Machine-learning estimates, not calculations

| Crystal | Symmetry | Case | Theory | Result |
|---|---|---|---|---|
| monoclinic HfO2 | - | Br on O's site next to Si on Hf's site | ML-estimated HSE06 | binding energy with the Fermi level at the host's own trapped hole's level 1.27 eV |
| α-Al2O3 | - | complex of substitutional lithium on the aluminum sublattice and interstitial chlorine | surrogate HSE06 | binding energy of the complex formed via Li_Al(-2) + Cl_i(+1) → Li_Al–Cl_i(-1) 1.88 eV |
| rutile GeO2 | P42/mnm | nearest-neighbour pair of the Ge monovacancy and Nb on the Ge sublattice | estimated HSE06 | neutral-state association energy 3.62 eV |
| hafnon, HfSiO4 | - | single Ag atom replacing Si with a single N atom replacing O as its nearest neighbour | ML-predicted HSE06 | fixed-charge binding energy for Ag_Si(0) + N_O(+2) → Ag_Si–N_O(+2) 4.47 eV |
| wurtzite GaN | P63mc | K interstitial next to Mg substituting for Ga | estimated HSE06 | binding energy of the 0 complex 0.67 eV |
| diamond-cubic Ge | - | single Ag atom replacing Ge paired with the O_i defect at nearest-neighbour distance | surrogate HSE06 | binding energy (positive if they attract) (Fermi level at mid-gap) 0.41 eV |
| monoclinic Ga2O3 | - | Mo on Ga's site next to Ti on Ga's site | ML-predicted HSE06 | binding energy for Mo_Ga(+3) + Ti_Ga(+1) → Mo_Ga–Ti_Ga(+4) -1 eV |
| zinc-blende indium monophosphide | F-43m | complex of interstitial vanadium and niobium substituting for indium | ML-estimated HSE06 hybrid DFT | binding energy (positive if they attract) (Nb_In(0) + vanadium_i(0) → Nb_In–vanadium_i(0)) 0.81 eV |
| monoclinic ZrO2 | - | nearest-neighbor pair of sulfur substituting for oxygen and substitutional arsenic on the zirconium sublattice | ML-predicted HSE06 | energy gain upon As_Zr(-1) + S_O(0) → As_Zr–S_O(-1) 0.94 eV |
| α-quartz SiO2 | - | B on the Si sublattice paired with an interstitial Cr atom at nearest-neighbour distance | ML-estimated HSE06 | binding energy for all-neutral constituents 4.81 eV |
| 4H-SiC | P63mc | Be_Si-S_Si complex | ML-estimated HSE06 | equilibrium binding energy at the conduction band's bottom 0.54 eV |
| diamond cubic Si | Fd-3m | palladium at a silicon site next to palladium in place of one silicon atom | surrogate HSE06 | neutral complex dissociation energy 1.27 eV |
| rutile SnO2 | - | complex of the Sr-on-Sn substitution and interstitial Fe at nearest-neighbour separation | ML-HSE06 | energy lowering upon pairing, Sr_Sn(0) + Fe_i(+2) → Sr_Sn–Fe_i(+2) 2.13 eV |
| cuprite Cu2O | - | F_i-K_i complex | ML-predicted HSE06 | binding energy in the neutral charge state 2.65 eV |
| zinc-blende GaAs | - | C at a site normally held by As next to the Ga_As substitutional defect | ML-HSE06 | binding energy of the -2 complex -0.11 eV |
| Hf0.5Zr0.5O2 in hafnia's polar orthorhombic form, with Hf and Zr in alternate (001) planes | - | single Y atom replacing Zr directly beside a single Mn interstitial | estimated HSE06 | stabilization energy of the pair in Y_Zr(-1) + Mn_i(+5) → Y_Zr–Mn_i(+4) 1.09 eV |
| rock-salt MgO | - | B on Mg's site next to Zr on Mg's site | ML-predicted HSE06 | binding energy evaluated at the conduction band's bottom 1.92 eV |
| rhombohedral LaAlO3 | R-3c | O on La's site next to a vacancy of La | estimated HSE06 | binding energy for all-neutral constituents 3.63 eV |
| fluorite CaF2 | - | complex of a C atom occupying a F site and interstitial F | surrogate HSE06 | complex binding energy, C_F(+5) + F_i(0) → C_F–F_i(+5) 2.53 eV |
| C | Fd-3m | 1NN complex of Si at a site normally held by C with an extra N atom between lattice sites | ML-estimated HSE06 | binding energy for E_F pinned at mid-gap 0.29 eV |
| tetragonal SrTiO3 | - | nearest-neighbour configuration of C occupying one O site and Li substituting for Sr | ML-HSE06 | binding energy of the neutral pair 2.87 eV |